# Estimates from a network trained on simulations for real and hypothetical materials (not simulated directly)

With ML-DFT-r2SCAN, we obtain for CuBeGaSe$_{3}$ [Cm] a hole polaron effective mass of 0.7 m0.
Calculations on BiSc(YO$_{3}$)$_{2}$ [R$\bar{3}$] with ML-DFT-r2SCAN yield a hole polaron effective mass of 4 m0.
Calculations on BaSiOSe$_{2}$ [P2$_{1}$2$_{1}$2$_{1}$] with ML-DFT-r2SCAN yield a hole polaron effective mass of 3.4 m0.
With ML-r²SCAN+rVV10 and r²SCAN, we obtain for MoSeO [I41md] a hole polaron effective mass of 1.0 m0.